Properties predicted by machine learning (not calculations).

At the ML-r2SCAN level, the Ho$_{2}$WO$_{2}$(001) surface [P4$_{2}$/mnm, tetragonal] shows a ΔE_H* (r2SCAN) of -0.64 eV.
According to ML-PBEsol, the Nb$_{7}$Au(101) surface [P4/mmm, tetragonal] has a surface energy γ of 2.56 J/m2.
At the ML-r2SCAN level, La4Sc4Si7TcO28 [Cm] shows a conduction-band effective mass of 26.4 m0.
According to ML-r²SCAN+rVV10, Ba$_{2}$CdCu$_{2}$Sn$_{7}$Te$_{2}$S$_{10}$ [Fmm2, orthorhombic] (remark: without LO-TO splitting) has an ω$_{max}$(Γ) of 319 1/cm.
According to ML-HSE06, AgZn$_{2}$GaS$_{4}$ [Cm, monoclinic] has a predicted VBM–CBM gap of 1.70 eV.
According to ML-r²SCAN with HSE06 band edges, $\mathrm{Ag_{S}}$ in AgCrTiS$_{4}$ [P2/m, monoclinic] (remark: further charges may be stable) has a (0/−) defect level above the top of the valence band of 0.77 eV.
At the ML-r2SCAN level, TiB2 on GaP(001) shows a specific interfacial energy of 1.89 J/m2.
According to ML-r²SCAN+rVV10, the CaSb$_{2}$O$_{6}$(310) surface [P4$_{2}$/mnm, tetragonal] has a surface energy γ of 1.44 J/m2.